Machine-learning estimates, not calculations

We ran estimated r2SCAN on Ta(i)^+2 in ZrO2 (tetragonal) and found that its activation energy for migration is 1.95 eV.
When Sc(C) diffusing via V(C), q = -2 in SiC (4H) is calculated with ML-r2SCAN, the migration barrier is 4.26 eV.